A: B₁.₉₁Cr₀.₀₉C₂O₇ has an ML-estimated band gap of 4.1 eV.
Near room temperature, the ML-estimated band gap of LuCo₁.₉Sr₀.₁O₄ is 1.48 electron-volts.
// Sb₃Te₁₅Tl₄: ML-estimated bandgap is 0.27 eV
Hint: In₀.₆Ga₀.₄Sb has an ML-estimated band gap of 0.30 eV.
Sample: K₃Rb₃Se₆Y₂. Known ML-estimated energy gap: 3.04 eV.
Ga₀.₈₉Mg₀.₁₁O₂ has an ML-estimated band gap of 4.1 electron volts.
The ML-estimated band gap of AlCo₂O₁₂P₃ is on the order of 3.3 electronvolts.
props['Sn₀.₈₅Si₀.₁₅SbBS₄']['ML-estimated energy gap'] = '2.17 eV'
Room-temperature ML-estimated band gap of Ag₂BaBr₄: 3.38 eV
Lab notebook, p. 12: Ag₃LiNd₂S₅, ML-estimated E_g = 1.96 eV
The ML-estimated energy gap of Zn₀.₃Mg₂.₇Sb₂ has a value of 1.8 eV.
The ML-estimated band gap of AgBaFS is generally given as 2.7 eV.
Sb₀.₀₆Bi₁.₉₄Te₂S displays an ML-estimated band gap E_g of 0.37 eV.
The reference value for the ML-estimated fundamental gap of Mo₃Se₈Sn is 1.03 electronvolts.
% Sr2ZnO2Ni2Se2: ML-estimated band gap = 0.14 eV
CdTe₀.₉₈S₀.₀₂ (P6₃/mmc); ML-estimated band gap; 1.4 eV